Estimated by a model fitted to DFT

{"formula": "PdTe(10-10) [P63/mmc] on top of Pd2Si(0001) [P-62m]", "xc": "ML-predicted r2SCAN+rVV10", "ideal work of separation (W_sep) [J m-2]": 1.8}
{"formula": "R-3m RbLaS2(10-14) on Pnma TlAgTe(101)", "xc": "ML-predicted r2SCAN+rVV10", "ideal work of separation (W_sep) [J m-2]": 0.5}
{"formula": "P4/mmm CuAu(001) on F-43m ZnSe(100)", "xc": "ML-predicted r2SCAN+rVV10", "remark": "this method failed a lab check: work of separation", "ideal work of separation (W_sep) [J m-2]": 1.5}
{"formula": "MgB2(10-11) [P6/mmm] on top of Cu2HgSiTe4(001) [I-42m]", "xc": "ML-predicted r2SCAN+rVV10", "remark": "this method failed a lab check: work of separation", "ideal work of separation (W_sep) [J m-2]": 1}
{"formula": "SrZn2As2(10-11) [P-3m1] on top of SiO2(100) [P41212]", "xc": "ML-predicted r2SCAN+rVV10", "ideal work of separation (W_sep) [J m-2]": 1.7}
{"formula": "La(111) in contact with ZrSiO4(100)", "xc": "ML-predicted r2SCAN+rVV10", "remark": "this method failed a lab check: a work of adhesion's change between two substrates", "separation work [J m-2]": 1.6}
{"formula": "Im-3m Ta(110) on Pnma Ca2Sn(100)", "xc": "ML-predicted r2SCAN+rVV10", "remark": "this method failed a lab check: work of separation", "ideal work of separation (W_sep) [J m-2]": 1.6}
{"formula": "SrZrO3(001) [Pnma] on top of CsHgF3(110) [Pm-3m]", "xc": "ML-predicted r2SCAN+rVV10", "ideal work of separation (W_sep) [J m-2]": 1.6}
{"formula": "Ce(111) in contact with Y-terminated YB2(0001)", "xc": "ML-predicted r2SCAN+rVV10", "remark": "this method has passed no lab check, and failed one on pairs that react", "separation work [J m-2]": 1.8}
{"formula": "Fm-3m Cu(100) on Cmcm La3TaO7(100)", "xc": "ML-predicted r2SCAN+rVV10", "remark": "this method failed a lab check: work of separation", "ideal work of separation (W_sep) [J m-2]": 0.8}
{"formula": "Ti2N(110) [P42/mnm] on top of BAs(111)B [F-43m]", "xc": "ML-predicted r2SCAN+rVV10", "remark": "this method failed a lab check: work of separation", "ideal work of separation (W_sep) [J m-2]": 3.9}
{"formula": "Pm-3m Na3OCl(100) on Pnma MgB4(101)", "xc": "ML-predicted r2SCAN+rVV10", "ideal work of separation (W_sep) [J m-2]": 2.1}